Estimates, from a fitted model

# ML-estimated band gap [eV]; ML-estimated volume per atom [Å³]; ML-estimated thermal conductivity k [W/m·K]; ML-estimated Young's modulus [GPa]; ML-estimated bulk modulus [GPa]
Ag₆PS₅F, 2.0, 19.70, 0.273, 31.6, 45.9
N₀.₀₄C₀.₉₆O₂, 5.2, 13.49, 5.2, 14.7, 10.9
Na₂In₂SiSe₆, 2.6, 27.9, 0.94, 27.9, 23.0
Ba3Bi2Te6, 0.59, 38.1, 0.68, 45.6, 32.2
KBiH2Cl6, 3.6, 24.3, 0.52, 18.0, 13.8
Cs₄HgSe₃.₆S₀.₄HO₀.₅ [P2₁/c], 1.8, 34.8, 0.327, 17.5, 15.4
CsHoNiTe₃, 0.60, 32.8, 0.78, 34.2, 23.7
Rb₀.₈Cs₀.₂NdTe₄, 0.9, 36.7, 0.83, 38.0, 28.3
Sc0.06In0.94GaZn9O12, 3.1, 11.97, 10.2, 128, 145
CaGe0.94Si0.06O3, 4.7, 10.75, 4.16, 250, 182
CsAgCl1.4Br0.6, 3.6, 30.9, 0.272, 18.9, 20.5
Ge₂WO₅, 2.9, 14.40, 4.92, 67, 36.8
Cs₂MnI₆O₁₈, 2.3, 16.91, 0.98, 36.5, 26.2
AlV(HfO₄)₂, 3.4, 10.96, 2.96, 214, 189
Eu₃PbO₇, 2.5, 14.31, 2.24, 151, 145
Mg₄Ti₃PbN₈, 2.0, 11.45, 4.20, 220, 142
K₃GaP₂, 1.5, 30.2, 1.65, 27.3, 22.6
Ga₆S₇, 2.6, 21.9, 5.9, 53, 35.1
LiSi₂BiO₆, 4.2, 12.48, 2.00, 107, 70
Rb₃Li₂SbSe₅, 1.9, 31.0, 0.55, 21.1, 17.1
OsBr₂O, 1.0, 21.3, 3.12, 56, 37.5
Rb2NaBCl6, 6.1, 26.7, 0.63, 20.3, 16.8
CsYS₂, 3.9, 28.8, 2.26, 69, 46.1
AgB3P2S10, 2.8, 20.6, 2.01, 31.1, 20.5
Sr₄Ge₃S₉Cl₂, 2.9, 25.6, 0.96, 47.7, 37.5
Ba₉As₄Se₁₅, 1.9, 31.6, 0.84, 39.0, 30.3
BaNa3ZrN3, 2.1, 17.43, 2.52, 77, 59
Sr₂MoTeO₇, 3.8, 15.57, 1.42, 70, 54
Cs2AgBi0.2Sb0.8Br6, 2.1, 35.8, 0.358, 23.2, 22.8
PrTlIr₃S₈, 1.0, 19.45, 3.35, 109, 92
YNb₃O₉, 3.6, 12.32, 1.78, 186, 143
BaLi₂O₂, 5.2, 13.86, 2.80, 103, 71